Machine-learning estimates, not calculations

cubic SmRh(100) covered by cubic LuPd(100)
functional: estimated r2SCAN+rVV10
separation work: 4.46 J/m2

hexagonal Ti5Si3(10-10) covered by orthorhombic ScSi(001)
functional: estimated r2SCAN+rVV10
separation work: 2.97 J/m2

Ru(0001) on CaSnO3(001)
functional: estimated r2SCAN+rVV10
remark: this method failed a lab check: a work of adhesion's change between two substrates
ideal work of separation (W_sep): 2.29 J/m2

triclinic Mg2V2O7(010) covered by cubic TiN(100)
functional: estimated r2SCAN+rVV10
remark: this method failed a lab check: work of separation
separation work: 1.29 J/m2

Au(001) on V2C(110)
functional: estimated r2SCAN+rVV10
remark: this method has passed no lab check, and failed one on pairs that react
ideal work of separation (W_sep): 3.45 J/m2

SiO2(101) [I-42d] covered by tetragonal Ta2Ni(110)
functional: estimated r2SCAN+rVV10
remark: this method failed a lab check: work of separation
separation work: 3.25 J/m2

P63/mmc AlTi4N3(0001) on F-43m AlP(111)A
functional: estimated r2SCAN+rVV10
remark: this method failed a lab check: work of separation
separation work: 3.04 J/m2

P63/mmc Ti2AlC(0001) on Ibam Ti6Ge5(010)
functional: estimated r2SCAN+rVV10
separation work: 4.04 J/m2

Pm-3m YbPd(110) on P6222 NbGe2(10-11)
functional: estimated r2SCAN+rVV10
separation work: 2.63 J/m2

trigonal Ta2C(0001) covered by cubic LuIr2(111)
functional: estimated r2SCAN+rVV10
separation work: 5.93 J/m2

F-43m DyNiSb(110) on Pnma LaGaO3(100)
functional: estimated r2SCAN+rVV10
separation work: 1.58 J/m2

Pm-3m TaIr3(111) on Fddd TiSi2(010)
functional: estimated r2SCAN+rVV10
separation work: 4.55 J/m2

Pm-3m Cu3Au(100) on Cmcm HfGe2(010)
functional: estimated r2SCAN+rVV10
separation work: 3.51 J/m2

cubic LaNi2(111) covered by hexagonal Ru(10-11)
functional: estimated r2SCAN+rVV10
separation work: 3.57 J/m2

hexagonal Ti3SiC2(0001) covered by cubic ScB12(110)
functional: estimated r2SCAN+rVV10
separation work: 5.51 J/m2

Pm-3m TbMg(110) on Fm-3m CoSi2(110)
functional: estimated r2SCAN+rVV10
separation work: 3.24 J/m2

rhombohedral NiCl2(0001) covered by tetragonal Ba3In2O6(001)
functional: estimated r2SCAN+rVV10
separation work: 0.34 J/m2

tetragonal FePt(001) covered by hexagonal Hf5Si3(10-10)
functional: estimated r2SCAN+rVV10
separation work: 5.2 J/m2

trigonal HfTe2(0001) covered by monoclinic NbAs2(10-1)
functional: estimated r2SCAN+rVV10
separation work: 0.36 J/m2

cubic PtIn2(111) covered by cubic Cu3Au(110)
functional: estimated r2SCAN+rVV10
separation work: 2.33 J/m2

HfO2(001) [Pbca] covered by cubic Li(110)
functional: estimated r2SCAN+rVV10
remark: this method failed a lab check: work of separation
separation work: 1.82 J/m2

cubic Rh2P(111) covered by cubic Cu3Au(111)
functional: estimated r2SCAN+rVV10
separation work: 2.49 J/m2

cubic BaSnO3(110) covered by cubic Mg2GeO4(110)
functional: estimated r2SCAN+rVV10
separation work: 3.29 J/m2

tetragonal AgTaF6(001) covered by tetragonal ZnP2(001)
functional: estimated r2SCAN+rVV10
separation work: 0.83 J/m2